Surrogate-model predictions

| compound | symmetry | case | method | remark | result |
|---|---|---|---|---|---|
| ZrO2 | P21/c | Na atom at an interstitial site in the +1 charge state, monoclinic | ML-r2SCAN | - | migration barrier 2.4 eV |
| wurtzite AlN | P63mc | sodium atom at an interstitial site beside a nitrogen atom at an interstitial site | ML-HSE06 | - | Fermi-level-dependent binding energy at the valence band's top -1.08 eV |
| wurtzite GaN | - | single Ta atom replacing Ga directly beside the Hf-on-Ga substitution | ML-predicted HSE06 | - | complex binding energy for total charge +1 0.39 eV |
| Ge | Fd-3m | sodium migration by the vacancy mechanism, diamond-cubic, on Ge's site, paired with a vacancy of Ge, charge -1 | ML-predicted r2SCAN | - | rate-limiting migration barrier 1.76 eV |
| HfO2 | P21/c | Ru interstitial in charge state +2, monoclinic | surrogate r2SCAN | - | migration enthalpy 3.64 eV |
| crystalline InGaZnO4, with Ga and Zn ordered in rows | - | nearest-neighbour configuration of interstitial F and the Te_O substitutional defect | ML-estimated HSE06 | shallow levels aren't counted | +4/+3 charge-state transition energy above the VBM 0.07 eV |
| HfSiO4 | I41/amd | substitutional selenium on the oxygen sublattice beside phosphorus in place of one hafnium atom | surrogate HSE06 | shallow levels aren't counted | E(+1/-1) − E_VBM 4.57 eV |
| 4H-SiC | - | complex of Al replacing a Si atom and an Al_Si substitution | ML-estimated HSE06 | - | binding energy of the -1 complex 0.15 eV |
| θ-Al2O3 | - | H_i-Li_i pair | surrogate HSE06 | shallow levels aren't counted | transition level above valence band (+2/0) 3.65 eV |
| alpha-quartz SiO2 | P3221 | Be on Si's site next to P on O's site | ML-HSE06 | - | binding energy when E_F lies at the conduction band's bottom -1.36 eV |
| HfZrO4 | Pc | manganese substituting for zirconium paired with strontium in place of one hafnium atom, an ordered alloy | ML-HSE06 | - | binding energy (positive if they attract) (Mn_Zr(-2) + Sr_Hf(-2) → Mn_Zr–Sr_Hf(-4)) -0.44 eV |
| cubic Sc2O3 | Ia-3 | substitutional Hf on the Sc sublattice paired with a Sn atom occupying a Sc site | ML-estimated HSE06 | - | binding energy of the complex formed via Hf_Sc(+1) + Sn_Sc(+1) → Hf_Sc–Sn_Sc(+2) -0.19 eV |
| Si | - | In atom at an interstitial site in the 0 charge state, diamond-cubic | ML-estimated r2SCAN | - | migration barrier 1.2 eV |
| h-BN | - | Ca_B-K_B pair | surrogate HSE06 | - | binding energy for all-neutral constituents 2.58 eV |
| zinc-blende GaAs | F-43m | Ca on Ga's site next to Si on Ga's site | ML-predicted HSE06 | - | binding energy of the 0 complex 0.38 eV |
| C | Fd-3m | Pd on C's site next to Sn on C's site | surrogate HSE06 | shallow levels aren't counted | ε(+1/0) above the valence band maximum 1.46 eV |